Output of a DFT surrogate for possibly hypothetical materials (not calculations):

Within ML-r²SCAN, Y5Pd16Cu5 in Cmcm is found to have a density of 9 g/cm³.
Within ML-r²SCAN+rVV10, rhombohedral GaHgAsSe in No. 160 is found to have a Debye temperature of the mean phonon frequency of 273 K.